These calculated values have been blurred a little, so none is exact

Ti (P63/mmc), Sn migration by the vacancy mechanism, hcp, on Ti's site, paired with a vacancy of Ti by approximate r²SCAN → migration energy in the (0 0 1) plane 0.55 eV
bcc Ta, ruthenium–vacancy pair moving on the tantalum sublattice by approximate r²SCAN → ΔE_m for 3D migration 2.03 eV